A fitted model's guesses for real and hypothetical materials (not calculations):

Formula	Symmetry	Functional	Resistivity times mean free path [×10⁻¹⁶ Ω m²]
NbAlCr₂	Pnma	ML-r2SCAN meta-GGA	39.1